Compound  Space group  Case  Theory  Remark  (0/+) donor level above the valence band [eV]
trigonal Bi14HgSr44Sb9As7  P3m1  Sn dopant on an As site (Sn_As)  ML-r²SCAN+rVV10 with HSE06 band edges  further charges may be stable  0.04
monoclinic Pb2BrF3  C2/m  La dopant on a Pb site (La_Pb)  ML-r²SCAN with HSE06 band edges  further charges may be stable  3.76
X1-lanthanum oxyorthosilicate  -  Zr dopant on a La site (Zr_La)  ML-r²SCAN with HSE06 band edges  further charges may be stable  5.25
cubic Na3SbO3  I-43m  Cr dopant on a Sb site (Cr_Sb)  ML-DD-RSH-CAM  further charges may be stable  1.39
tetragonal GaNi2V2Sb  I-42d  Se dopant on a Sb site (Se_Sb)  ML-r²SCAN with HSE06 band edges  further charges may be stable  0.63
Ba2Th4S10O5  Cmm2  Br on S's site  ML-r²SCAN with HSE06 band edges  further charges may be stable  0.96
rhombohedral TmRbO2  R-3m  Cl dopant on an O site (Cl_O)  ML-HSE06  further charges may be stable; 4f levels left out  5.18
β-iron disilicide  -  Se dopant on a Si site (Se_Si)  ML-r²SCAN with HSE06 band edges  further charges may be stable  1.02
rhombohedral Ti2CdCaO6  R3  Cd-on-O antisite defect (Cd_O)  ML-r²SCAN with HSE06 band edges  further charges may be stable  3.69
cubic Mg3BeS4  P-43m  S self-interstitial (S_i)  ML-r²SCAN+rVV10 with HSE06 band edges  further charges may be stable  0.74
orthorhombic Ba6Si2Ge  Pbca  Ba self-interstitial (Ba_i)  ML-r²SCAN with HSE06 band edges  further charges may be stable  0.42
orthorhombic MgAl2O4 (magnesium aluminate)  Imma  Ca dopant on a Mg site (Ca_Mg)  ML-HSE06  further charges may be stable  1.11
trigonal CaSb2O6 (calcium metaantimonate)  P-31m  C dopant on a Sb site (C_Sb)  ML-HSE06  further charges may be stable  1.18
CaGaO(BO3)  Ccc2  Cr on Ga's site  ML-r²SCAN with HSE06 band edges  further charges may be stable  3.39
tetragonal HgCu2SiTe4  I-42m  As dopant on a Si site (As_Si)  ML-r²SCAN+rVV10 with HSE06 band edges  further charges may be stable  0.43
trigonal Bi2Ba2S5  P-3m1  Bi self-interstitial (Bi_i)  ML-HSE06  further charges may be stable  1.59
tetragonal Sn2CdBeAs4  I-4  Cr dopant on a Sn site (Cr_Sn)  ML-r²SCAN+rVV10 with HSE06 band edges  further charges may be stable  0.01
sodalite-type tetracalcium trialuminate  -  H dopant on an O site (H_O)  ML-r²SCAN with HSE06 band edges  further charges may be stable  4.56
orthorhombic SrGe (strontium monogermanide)  P212121  Sr-on-Ge antisite defect (Sr_Ge)  ML-HSE06  further charges may be stable  0.35
Ag2 Mg1 Si1 Te4  No. 121  silver-site praseodymium  ML-HSE06  further charges may be stable; 4f levels left out  0.92
cubic NiMg3O4  Pm-3m  missing O atom (v_O)  ML-r²SCAN with HSE06 band edges  further charges may be stable  2.56
monoclinic Bi2CeLi3S6  C2/m  Co dopant on a Bi site (Co_Bi)  ML-r²SCAN+rVV10 with HSE06 band edges  further charges may be stable  0.54
orthorhombic GaAlN2  Ibam  N self-interstitial (N_i)  ML-DD-RSH-CAM  further charges may be stable  2.32
monoclinic IrSnSe  P21/c  Se-on-Ir antisite defect (Se_Ir)  ML-r²SCAN+rVV10 with HSE06 band edges  further charges may be stable  0.68